{"compound": "La16Sc15PO48", "space_group": "R3", "method": "ML-r2SCAN", "shear modulus [GPa]": 74}
{"compound": "Ag2ScAlO4", "space_group": "P2/m, #10", "system": "(0 0 1)-oriented surface, from the bulk band edges", "method": "ML-r2SCAN", "ionization potential [eV]": 4.1}
{"compound": "amorphous Ta0.44Zr0.43Sr0.13O1.94N0.1", "method": "ML-r²SCAN+rVV10", "remark": "a learned potential made the glass", "density [g/cm³]": 6.6}
{"compound": "CrHfTeSe6", "space_group": "P3m1, #156", "method": "ML-r²SCAN+rVV10", "energy of formation [eV per atom]": -0.7}
{"compound": "Ca5Sn2As6", "space_group": "Pbam, #55", "system": "(1 1 0)-oriented surface, from the bulk band edges", "method": "ML-r²SCAN+rVV10", "ionization potential [eV]": 2.7}
{"compound": "NiAu2Sb6", "space_group": "P-31m, #162", "method": "ML-r²SCAN+rVV10", "shear modulus [GPa]": 36}
{"compound": "K0.5Na0.5TaO3/La0.5Bi0.5GaO3 on PrScO3(001)", "method": "an ML model of a dielectric-dependent hybrid+SOC", "remark": "this method failed a lab check", "electron barrier from the first layer into the second [eV]": 0.8}
{"compound": "VPO4", "space_group": "Cmcm, #63", "method": "ML-r²SCAN+U", "estimated band gap [eV]": 1.5}
{"compound": "Sc6ZrO7", "space_group": "R-3m", "method": "ML-r2SCAN", "plasma energy in r2SCAN [eV]": 3.7}
{"compound": "LaMg2In2", "space_group": "I4/mmm", "method": "ML-r2SCAN", "estimated band gap [eV]": 0.0}
{"compound": "K5PuO6", "space_group": "C2/m, #12", "method": "ML-r2SCAN", "estimated band gap [eV]": 2.2}
{"compound": "CuInCs2As4", "space_group": "I-4, #82", "method": "ML-HSE06 with spin-orbit coupling", "estimated band gap [eV]": 1.1}